formula  symmetry  functional  electronic permittivity
Cd4SeS3  #215  ML-hybrid DFT (HSE06)  5.4
C2H2SrO4  #96  ML-hybrid DFT (HSE06)  2.4
NaCrO3F  #4  ML-DFT (r2SCAN)  2.7
Sr2Zr3O8  P63mc  ML-hybrid DFT (HSE06)  3.5